* sodium yttrium sulfide (10-14) [R-3m]/gadolinium orthogallate (001) [Pnma] interface: ML-r²SCAN+rVV10 interface dipole Δ -0.18 eV
* Fr3IO4 (Imm2, no. 44): ML-r²SCAN+rVV10 shifted to the HSE06 gap index of refraction n for 589 nm light 1.80